Machine-learning estimates, not calculations

estimated r2SCAN+rVV10 gives trigonal GeO2(01-11) on C54 RuAl2(111) a work of separation of 2.89 J/m².
estimated r2SCAN+rVV10 gives P63/mmc Pt2B(0001) on P41212 TeO2(110) (remark: this method failed a lab check: work of separation) a work of separation of 1.04 J/m².
estimated r2SCAN+rVV10 gives I4/mmm Gd2BiO2(103) on R-3m Ca2AsI(0001) (remark: this method failed a lab check: work of separation) a work of separation of 0.33 J/m².
estimated r2SCAN+rVV10 gives cubic PtSn2(110) on monoclinic YTaO4(11-1) (remark: this method failed a lab check: work of separation) a work of separation of 0.42 J/m².
estimated r2SCAN+rVV10 gives cubic SrHg(110) on hexagonal Ti2GaC(0001) a work of separation of 2.3 J/m².
estimated r2SCAN+rVV10 predicts that monoclinic MoO2(100) on rhombohedral NiS(11-20) has a work of separation of 0.81 J/m².
estimated r2SCAN+rVV10 gives hexagonal Ti(10-11) on hexagonal MoS2(0001) (remark: this method failed a lab check: work of separation) a work of separation of 2.67 J/m².
estimated r2SCAN+rVV10 predicts that cubic InAs(111)A on rhombohedral Bi2Te2S(0001) has a work of separation of 0.35 J/m².
estimated r2SCAN+rVV10 predicts that face-centered cubic Au(100) on cubic SrCl2(111) (remark: this method failed a lab check: work of separation) has a work of separation of 0.44 J/m².
estimated r2SCAN+rVV10 predicts that CuAu-I-type MnPt(101) on monoclinic Nb6C5(021) has a work of separation of 3.45 J/m².
estimated r2SCAN+rVV10 predicts that Na(110) on ZrO2(001) (baddeleyite structure) (remark: this method failed a lab check: a work of adhesion's change between two substrates) has a work of separation of 0.78 J/m².
estimated r2SCAN+rVV10 predicts that P42/mnm MoO2(101) on P63/mmc K3P(10-10) (remark: this method failed a lab check: work of separation) has a work of separation of 1.04 J/m².
estimated r2SCAN+rVV10 predicts that Fm-3m Au(111) on Im-3m Li(111) has a work of separation of 2.39 J/m².
estimated r2SCAN+rVV10 predicts that FeB-type ZrGe(110) on cubic ZrRh3(100) has a work of separation of 4.3 J/m².
estimated r2SCAN+rVV10 gives Pm-3m UO3(100) on Pnma SrSnO3(010) a work of separation of 1.31 J/m².
estimated r2SCAN+rVV10 gives body-centered cubic Na(110) on cubic Mo3Ga(111) a work of separation of 1.54 J/m².
estimated r2SCAN+rVV10 gives orthorhombic NiSi(001) on orthorhombic Ni3B(010) a work of separation of 4.71 J/m².
estimated r2SCAN+rVV10 gives Pm-3m YbHg(111) on P6/mmm YCo5(11-21) a work of separation of 2.67 J/m².
estimated r2SCAN+rVV10 gives Im-3m K(111) on R-3m YOF(01-12) (remark: this method failed a lab check: work of separation) a work of separation of 0.52 J/m².
estimated r2SCAN+rVV10 gives tetragonal Ni3P(101) on cubic AuZn(110) a work of separation of 2.58 J/m².
estimated r2SCAN+rVV10 gives P3121 BaZnO2(0001) on I4/m Ba2CaWO6(101) a work of separation of 1.78 J/m².
estimated r2SCAN+rVV10 predicts that monoclinic HfO2(111) on B1 LuN(100) has a work of separation of 1.06 J/m².
estimated r2SCAN+rVV10 predicts that Cmcm TaB(001) on R-3m LaCuO2(11-20) (remark: this method failed a lab check: work of separation) has a work of separation of 2.06 J/m².
estimated r2SCAN+rVV10 predicts that cubic Nb3Al2C(110) on monoclinic HfS3(001) (remark: this method failed a lab check: work of separation) has a work of separation of 2 J/m².